Formula, Space group, Case, Theory, Remark, Result
LaRu2Al3, Cmcm, (010) slab, ML-DFT (r2SCAN), -, surface formation energy 1.47 J/m²
Fe64Sb63As, Pm-3m, -, ML-DFT (r2SCAN), -, formation enthalpy 0.15 eV atom⁻¹
Ti0.75Ba0.25O1.75 glass, -, -, ML-r²SCAN with HSE06's shift, a learned potential made the glass; this method failed a lab check, estimated optical band gap E_g from the Tauc plot 4.29 eV
"PrH2 (111) [Fm-3m]/BaSnO3 (100) [Pm-3m] interface, lattice match 2", -, -, ML-r²SCAN+rVV10, this method failed a lab check, W_sep 2.26 J/m²
Hf3PbN2, P63/mmc, (10-12) slab, ML-DFT (r2SCAN), -, work function φ 3.55 eV
Li2Pt(OH)6, P-3, hydrogen-on-platinum antisite defect, ML-hybrid DFT (HSE06), further charges may be stable, (0/+1) CTL above the VBM 0.83 eV
CsTa3AlCu9Po14, Pm, -, ML-r²SCAN and r²SCAN+rVV10, -, static relative permittivity 10.4
Ca2MnPt7P3, I-4m2, -, ML-DFT (r2SCAN), -, B_0 163 GPa
SrNiPtRu, R3m, -, ML-DFT (r2SCAN), -, B_0 99 GPa
La7Y3Th14, Fm-3m, -, ML-DFT (r2SCAN), -, shear modulus 25.3 GPa
Tl2ZrCl2F4, C2/m, -, ML-r²SCAN+rVV10, -, estimated bandgap 4.56 eV
CuAu (101)–NaCl (001) (rock salt structure) interface, -, -, ML-r²SCAN+rVV10 with HSE06 band edges, -, n-type Schottky barrier height 3.24 eV
Zn2Ni3CuSi2, P3m1, -, ML-DFT (r2SCAN), -, estimated bandgap 0.00 eV
"SrPd2 (110) [Fd-3m]/ZrSiO4 (110) [I41/amd] interface, lattice match 2", -, -, ML-r²SCAN+rVV10, this method failed a lab check, W_sep 1.18 J/m²
CaPdP2O7, Imma, europium atom occupying a calcium lattice site, ML-DD-RSH-CAM, further charges may be stable, (0/+1) CTL above the VBM 1.87 eV
amorphous Al37Ca35Si28 oxide, -, -, ML-r²SCAN with HSE06's shift, a learned potential made the glass; this method failed a lab check, estimated optical band gap E_g from the Tauc plot 6.02 eV